Calculated results with some random noise added

Compound; Space group; Case; Method; (0/-1) thermodynamic transition level above the valence band edge [eV]
HfO2; Pca21; Sc on Hf's site next to Sr on Hf's site; approximate HSE06; 0.37